non-crystalline Ge–As–Se (30 at.% Ge, 12 at.% As and 58 at.% Se) by ML-r²SCAN with HSE06's shift (remark: a learned potential made the glass; this method failed a lab check) => estimated Eg (Tauc) 1.41 eV
SrY2Si3O10 in P-1, La on Sr's site, in the growth that favours it most by ML-r²SCAN with HSE06 band edges (remark: further charges may be stable) => formation energy for EF in the middle of the band gap -0.79 eV
β-Al0.25In0.25Ga1.5O3/β-Al1.25In0.5Ga0.25O3 on β-In0.5Ga1.5O3(−201) by an ML model of a dielectric-dependent hybrid with spin–orbit coupling (remark: this method failed a lab check) => valence band discontinuity ΔEv (positive if higher in β-Al₀.₂₅In₀.₂₅Ga₁.₅O₃) 0.14 eV
TbBi2O4F in P4/mmm, Bi on Tb's site, in the growth that favours it most by ML-r²SCAN with HSE06 band edges (remark: further charges may be stable) => formation energy for EF in the middle of the band gap 0.01 eV
tetragonal LiNdTiO₄ in P4/nmm by ML-HSE06 (remark: 4f levels left out) => estimated Eg 4.17 eV
interface of In₀.₆₂₅Ga₀.₃₇₅P₀.₈₇₅Sb₀.₁₂₅ with GaAs on a (110) ZnSe₀.₇₅Te₀.₂₅ substrate by ML-HSE06 with spin–orbit coupling (remark: this method failed a lab check) => valence band discontinuity ΔEv (positive if higher in In₀.₆₂₅Ga₀.₃₇₅P₀.₈₇₅Sb₀.₁₂₅) -0.16 eV
triclinic Sc₁₁Ta₃O₂₄ in P1, Li replacing Sc by an ML model of the study of a defect (r²SCAN, against HSE06's band edges) (remark: further charges may be stable) => defect formation energy at mid-gap under the most favorable growth conditions 0.36 eV
Cd3MgS4 in P-43m, Ho on Cd's site by ML-r²SCAN with HSE06 band edges (remark: further charges may be stable; 4f levels left out) => donor level (+/0) above Ev 2.65 eV
BaCo4O5 in I-4 by ML-r²SCAN => electronic part of the relative permittivity (εel) 5.59
amorphous Pd58Ti29Ga8Bi5 oxide by ML-r²SCAN+rVV10 (remark: a learned potential made the glass) => density ρ 5.56 g/cm³
NiAs(10-10) on PbSe(100) by ML-r²SCAN+rVV10 with HSE06 band edges (remark: this method failed a lab check) => n-SBH 0.16 eV
monoclinic Lu₂Mo₃O₁₂ in C2/c by ML-r²SCAN (remark: without LO-TO splitting) => maximum zone-center phonon frequency (no LO-TO splitting) 948 cm⁻¹
K4BeO3 in P-1 by ML-HSE06 => estimated Eg 3.53 eV
tetragonal Ti₂CrRh in P4/mmm, (102) facet by ML-r²SCAN => electron work function 4.38 eV
MgSiAsP in I212121, interstitial F by an ML model of the study of a defect (r²SCAN, against HSE06's band edges) (remark: further charges may be stable) => defect formation energy at mid-gap under the most favorable growth conditions 1.95 eV
Cr dissolved in W at 600 K by ML-r²SCAN => GB segregation free energy -0.62 eV
monoclinic Ca₂Mg₆Zn in C2/m by ML-r²SCAN => ΔHf -0.06 eV/atom
Fm-3m BaO(100) on Cmc21 K2Se3(010) by ML-r²SCAN+rVV10 with HSE06 band edges => valence band discontinuity ΔEv (positive if higher in BaO) -0.25 eV
CaS in Fm-3m, (111) surface, from the bulk band edges by ML-HSE06 => ionization potential 4.70 eV
orthorhombic K₈Co₃Cu₉O₃₂ in Pnma by ML-r²SCAN => hole effective mass mh* 11.0 m0
a-SiO₂–Ni₃Pb interface by ML-r²SCAN (remark: a learned potential made the glass) => ideal work of separation with unrelaxed surfaces 0.06 J m-2
amorphous B1O1.29N0.14 on InP by ML-r²SCAN with hybrid band edges (remark: a learned potential made the glass; this method failed a lab check) => electron tunneling barrier 4.86 eV
monoclinic Pb₂O₃ in C2/m, Pr replacing Pb by ML-r²SCAN with HSE06 band edges (remark: further charges may be stable; 4f levels left out) => donor level (+/0) above Ev 1.11 eV
monoclinic Li₄In₅B₁₅Pb₄O₃₆ in P2₁/m, Tl replacing Pb, in the growth environment that most promotes this defect by ML-r²SCAN with HSE06 band edges (remark: further charges may be stable) => formation energy for EF in the middle of the band gap 0.20 eV